Machine-learning estimates for materials that may not exist

[ML-r²SCAN with HSE06 band edges] γ-calcium orthogermanate, Ce substituting for Ca (Ce_Ca), growth conditions giving the lowest defect formation energy (remark: further charges may be stable): defect formation energy at mid-gap = -0.17 eV
[ML-HSEsol] HgAl3As3S in Pmn21: static dielectric constant ε_0 = 11.3
[ML-r2SCAN] Rh in Fm-3m, dilute Ru solute: solution energy E_sol (elemental solute reference) = 0.11 eV
[ML-r2SCAN] Sb8Se3S9 in P-1: high-frequency dielectric constant ε_∞ (r2SCAN) = 11.8
[ML-r²SCAN+rVV10] SrVO3(110)/Ru(0001) interface (remark: this method failed a lab check): ideal work of separation = 1.66 J m-2
[ML-r²SCAN with HSE06's shift] amorphous Se-As-Te (11 at.% As and 5 at.% Te, balance Se) (remark: a learned potential made the glass; this method failed a lab check): predicted Tauc gap = 1.33 eV
[an ML model of a dielectric-dependent hybrid + SOC] β-Al0.25In0.5Ga1.25O3/β-In0.25Ga1.75O3 heterojunction, strained to β-In0.5Ga1.5O3 (−201) (remark: this method failed a lab check): E_c(β-In0.25Ga1.75O3) - E_c(β-Al0.25In0.5Ga1.25O3) = -0.13 eV
[ML-r²SCAN+rVV10] ordered Ca2Ge0.5Si0.5 in R-3m: average LTC at 300 K excluding isotope scattering, from r2SCAN Boltzmann transport calculations = 5.5 W/m-K
[ML-r²SCAN+rVV10] PdZr2Se6(110) in C2/m: electron work function = 5.64 eV
[ML-r2SCAN] Hf16ZnAs7P7S18 in Imm2: predicted band gap E_g = 0.00 eV
[ML-r²SCAN+rVV10] amorphous barium niobium aluminum oxide (Nb/(Ba+Nb+Al) = 0.38, Al/(Ba+Nb+Al) = 0.21) (remark: a learned potential made the glass): Young's modulus of elasticity = 54 GPa
[ML-r2SCAN] InGeO in P21/m: predicted band gap E_g = 0.00 eV
[an ML model of a dielectric-dependent hybrid + SOC] Sr0.5Pb0.5HfO3/PbZr0.5Hf0.5O3 on SrSnO3(001) (remark: this method failed a lab check): E_c(PbZr0.5Hf0.5O3) - E_c(Sr0.5Pb0.5HfO3) = -0.90 eV
[ML-r2SCAN] BaRu2Ga9 in P6/mmm: formation energy = -0.39 eV per atom
[ML-r2SCAN] Ho on AlSb(110): specific interfacial energy = -1.69 J m-2
[ML-r2SCAN] Cr5AlIr2O11 in Pnma: shear modulus of elasticity = 99 GPa